Q: What does ML-r²SCAN with HSE06's shift give for melt-quenched amorphous HfSeS (atomic ratio Hf:Se:S = 37:26:37) (remark: a learned potential made the glass; this method failed a lab check)?
A: The estimated Tauc gap is 2.6 eV.

Task: estimate the ML-r²SCAN with HSE06's shift result for melt-quenched amorphous La–Zn–Sn–Zr–O (18.8 at.% La, 10.8 at.% Zn, 6 at.% Sn, 4.4 at.% Zr and 59.9 at.% O) (remark: a learned potential made the glass; this method failed a lab check).
Answer: estimated Tauc gap 4.2 eV